Machine-learning estimates (not first-principles results):

crystal & space group & system & method & remark & result \\
\hline
Li$_{2}$MgSi$_{3}$TeIr$_{2}$S$_{5}$ & #2 & vacancy on the Te sublattice, at the defect's most favorable μ limit & ML-r²SCAN with HSE06 band edges & further charges may be stable & ΔH$_{f}$ (E$_{F}$ = E$_{VBM}$ + E$_{g}$/2) 1.80 eV \\
SnHfSrS$_{5}$ & #15 & Sn-site Sb & an ML model of the study of a defect (r²SCAN+rVV10, against HSE06's band edges, with one trapped carrier's self-interaction removed) & further charges may be stable & defect formation energy E$_{f}$ (E$_{F}$ at midgap, most favorable chemical potentials) 0.30 eV \\
Sr3La2(PS4)4 & P21/c & S vacancy & an ML model of the study of a defect (r²SCAN, against HSE06's band edges) & further charges may be stable & defect formation energy E$_{f}$ (E$_{F}$ at midgap, most favorable chemical potentials) 0.99 eV \\
MoMn$_{2}$As$_{3}$O$_{12}$ & #2 & vacancy on the Mn sublattice, at the defect's most favorable μ limit & ML-r²SCAN with HSE06 band edges & further charges may be stable & ΔH$_{f}$ (E$_{F}$ = E$_{VBM}$ + E$_{g}$/2) 1.64 eV \\
alumotantite (aluminum orthotantalate) & - & B at an interstitial site & an ML model of the study of a defect (r²SCAN, against HSE06's band edges) & further charges may be stable & defect formation energy E$_{f}$ (E$_{F}$ at midgap, most favorable chemical potentials) -1.53 eV \\
SnLa$_{3}$O$_{6}$ & #148 & H at an interstitial site & an ML model of the study of a defect (r²SCAN, against HSE06's band edges) & further charges may be stable & defect formation energy E$_{f}$ (E$_{F}$ at midgap, most favorable chemical potentials) 0.69 eV \\
TaCaLaSrO$_{6}$ & #7 & Ca-site Sm, at the defect's most favorable μ limit & ML-r²SCAN with HSE06 band edges & further charges may be stable & ΔH$_{f}$ (E$_{F}$ = E$_{VBM}$ + E$_{g}$/2) -1.35 eV \\
ThBiYTe$_{2}$ & #160 & vacancy on the Y sublattice, at the defect's most favorable μ limit & ML-r²SCAN with HSE06 band edges & further charges may be stable & ΔH$_{f}$ (E$_{F}$ = E$_{VBM}$ + E$_{g}$/2) 1.92 eV \\
GaAlP2 & R3m & Si on Ga's site, in the growth that favours it most & ML-r²SCAN with HSE06 band edges & further charges may be stable & ΔH$_{f}$ (E$_{F}$ = E$_{VBM}$ + E$_{g}$/2) 0.00 eV \\
GaInO$_{3}$ & #148 & Ag at an interstitial site & an ML model of the study of a defect (r²SCAN, against HSE06's band edges) & further charges may be stable & defect formation energy E$_{f}$ (E$_{F}$ at midgap, most favorable chemical potentials) 3.35 eV \\
SnGe2Si & I-42d & interstitial H & an ML model of the study of a defect (r²SCAN, against HSE06's band edges) & further charges may be stable & defect formation energy E$_{f}$ (E$_{F}$ at midgap, most favorable chemical potentials) 1.88 eV \\
Hf$_{2}$SeS$_{6}$ & #12 & Hf self-interstitial, at the defect's most favorable μ limit & ML-r²SCAN+rVV10 with HSE06 band edges & further charges may be stable & ΔH$_{f}$ (E$_{F}$ = E$_{VBM}$ + E$_{g}$/2) 0.12 eV \\